Machine-learning estimates for possibly hypothetical materials (not calculations).

VH2 on CdSe(10-10) | ML-r²SCAN | areal energy density of the interface: 1.0 J/m^2
magnesium chromate (#2) | ML-r²SCAN | low-frequency dielectric constant: 7
monolayer GeS on Cu(100) | ML-r²SCAN+rVV10 | unrelaxed W_sep: 1.3 J/m^2
amorphous SiO2/HfO2 with an oxide layer of 75% Mo and 25% Ge | ML-r²SCAN (remark: a learned potential made the glass; this method failed a lab check; the HfO2 is largely crystalline) | threshold-voltage change (ΔV_TH): -0.20 V
amorphous 40.9In₂O₃·42.5SiO₂·16.5La₂O₃ | ML-r²SCAN+rVV10 (remark: a learned potential made the glass) | formation energy per atom: -2.6 eV per atom
YZr₉Nb₃P₈N₂ (#221), neutral phosphorus vacancy, in the phosphorus-rich limit | ML-r²SCAN | formation enthalpy: 2.5 eV
Li₂Mn₂(SO₄)₃ (#60) | ML-r²SCAN+U | heat of formation: -1.9 eV per atom
rhombohedral ZnGeO₃(0001)/rhombohedral Ba₂NF(101̄4) interface | ML-r²SCAN+rVV10 (remark: this method failed a lab check) | W_sep: 1.6 J/m^2
TcTi gate on a-Al₂O₃ | ML-r²SCAN (remark: a learned potential made the glass; this method failed a lab check) | gate electrode EWF: 3.9 eV
Ti₄Fe₇Si (#164) | ML-GGA-PBEsol | predicted VBM–CBM gap: 0.0 eV
Nb₁₁N₁₄ (112̄0) (#144) | ML-r²SCAN | surface energy: 2.0 J/m^2
Si(110) with a Pt₂Ga₃ overlayer, with segregated Sb | ML-r²SCAN with HSE06 band edges (remark: this method failed a lab check) | electron injection barrier: 0.5 eV
Li(110) coating on Sc₂O₃(110) | ML-r²SCAN+rVV10 (remark: this method failed a lab check) | W_sep: 1.2 J/m^2
Ga₅Fe₃Au₆Se₂S₁₂ (#1) | ML-r²SCAN | heat of formation: -0.4 eV per atom
NaMg6GaO8 (Pmm2), (001) surface | ML-r²SCAN | valence band maximum below the vacuum level: 4.2 eV
Mg₈V₃Ir₉Pd₄ (#1) | ML-r²SCAN | heat of formation: -0.5 eV per atom
ScSiO2N (P63cm) | ML-r²SCAN (remark: without LO-TO splitting) | ω_max(Γ): 1004 cm⁻¹
BaScBS₄ (#12), sulfur-on-boron antisite defect, at the defect's most favorable μ limit | ML-r²SCAN with HSE06 band edges (remark: further charges may be stable) | formation energy with the Fermi level at midgap: 1.3 eV
Ba₂MnO₂F₂ (#115) | ML-HSE | predicted VBM–CBM gap: 3.4 eV
Sr₂CaN₂F₂ (#166) | ML-HSE | ε_inf: 3.5
Au(111) coating on YTaO₄(010) | ML-r²SCAN+rVV10 with HSE06 band edges | electron injection barrier: 1.9 eV
TaFeRuGa (#216), ruthenium vacancy | ML-r²SCAN+rVV10 with HSE06 band edges (remark: further charges may be stable) | (0/−1) charge transition level above the VBM: 0.3 eV
La₈Sn₄Bi₅Pt₁₅ (#164) | ML-r²SCAN | plasma frequency: 2.8 eV
AlN(0001) with a MoPt₂Si₃ overlayer | ML-r²SCAN with HSE06 band edges (remark: this method failed a lab check) | electron injection barrier: 2.8 eV